Estimates, from a fitted model

Columns: ML-estimated linear coefficient of thermal expansion [10⁻⁶/K]; ML-estimated heat conductivity [W/(m K)]; ML-estimated highest optical mode frequency [cm⁻¹]; ML-estimated formation enthalpy [eV/atom]
Ca0.87Cd0.13CO3: 16, 2.17, 1512, -2.38
EuCsO2: 15, 2.56, 442, -2.72
Ti0.98Mo0.02C: 8, 40.8, 580, -0.96
Be13Ba: 9, 35.9, 848, 0.00
WMoZnS6: 11, 5.3, 480, -0.71
FeSr3Nb10O20: 8, 2.52, 762, -2.77
LaAs0.6P0.4O3: 11, 2.15, 938, -2.97
Sm0.99La0.01CoO3: 10, 4.08, 674, -2.60
Fe2Al2Ga2O9: 8, 6.8, 798, -2.46
ZrCaCl6: 22, 1.58, 354, -2.34
C2IKN2: 33, 1.45, 2171, 0.01
Ba5Ge4H2S14: 14, 0.95, 1061, -1.31
Ca0.98Tb0.02: 22, 123, 167, -0.03
Ti0.96Er0.04: 9, 15.4, 252, -0.03
La2TiS5: 15, 1.23, 396, -2.12
BaLaF5: 17, 2.25, 413, -4.31
Co2CSe: 12, 7.2, 692, 0.01
Ba2O4Pd: 13, 1.89, 582, -2.07
SnNi2B2: 11, 34.7, 704, -0.22
Pt0.87Ir0.13: 9, 45.1, 193, 0.05
CoY4Ag3O9: 6.7, 2.62, 638, -2.53
Fe0.95Ni0.05As: 15, 3.44, 306, -0.23
I4/mcm LiSe: 27, 1.61, 368, -1.03
In0.9Yb0.1Te0.99: 18, 0.70, 156, -0.49
Ti0.25Hf0.75Fe2O5: 8, 4.34, 780, -2.41
Al1.036Ni0.458Co0.458Pt0.046: 12, 37.7, 381, -0.62
NiSbPO5: 11, 2.94, 1108, -1.90
Y2O2Se: 10, 8.2, 443, -3.57
Ga66Ca: 19, 35.4, 244, -0.07
Lu1.99Yb0.01O3: 7.8, 10.1, 626, -3.92
HBiS2: 19, 1.19, 1498, -0.26
Y0.01Ti0.99C0.98: 8, 42.6, 577, -0.96